Surrogate-model predictions

Formula & Method & Remark & Result \\
\hline
I4$_{1}$/amd BaCu$_{2}$O$_{2}$ (001) deposited on P4mm barium titanate (100) & surrogate r2SCAN+rVV10 & - & work of separation (WoS) 2.55 J m-2 \\
Fm$\bar{3}$m erbium antimonide (100) deposited on Fd$\bar{3}$m LaNi$_{2}$ (111) & surrogate r2SCAN+rVV10 & - & work of separation (WoS) 1.66 J m-2 \\
P63/mcm Hf5Ge3(10-10) on F-43m AgI(110) & surrogate r2SCAN+rVV10 & this method failed a lab check: work of separation & work of separation (WoS) 1.76 J m-2 \\
Pm$\bar{3}$m Ba$_{3}$SnO (110) deposited on P6$_{3}$/mmc cobalt (10$\bar{1}$0) & surrogate r2SCAN+rVV10 & - & work of separation (WoS) 1.24 J m-2 \\
Fm-3m ThSe(100) on P6/mmm YB2(11-20) & surrogate r2SCAN+rVV10 & - & work of separation (WoS) 1.87 J m-2 \\
Cmcm YGe3(010) on Fd-3m SrPd2(100) & surrogate r2SCAN+rVV10 & - & work of separation (WoS) 2.92 J m-2 \\
Fd$\bar{3}$m YNi$_{2}$ (111) deposited on Pa$\bar{3}$ palladium diarsenide (100) & surrogate r2SCAN+rVV10 & - & work of separation (WoS) 3.06 J m-2 \\
P6$_{3}$/mmc Ta$_{2}$AlC (0001) deposited on P6$_{3}$/mmc titanium (10$\bar{1}$1) & surrogate r2SCAN+rVV10 & - & work of separation (WoS) 5.25 J m-2 \\
P4$_{2}$/mnm tantalum dioxide (110) deposited on Im$\bar{3}$m chromium (100) & surrogate r2SCAN+rVV10 & - & work of separation (WoS) 2.27 J m-2 \\
Pm$\bar{3}$n niobium-tin (111) deposited on Fm$\bar{3}$m cesium hexachlorostannate (111) & surrogate r2SCAN+rVV10 & this method failed a lab check: work of separation & work of separation (WoS) 1.63 J m-2 \\
P-62m Pd2Si(10-10) on Pnnm Zr2Se(010) & surrogate r2SCAN+rVV10 & - & work of separation (WoS) 3.44 J m-2 \\
interface between calcium (111) and Ta-terminated tantalum nitride (0001) (ε-TaN structure) & surrogate r2SCAN+rVV10 & this method has passed no lab check, and failed one on pairs that react & interfacial cleavage energy 3.02 J m-2 \\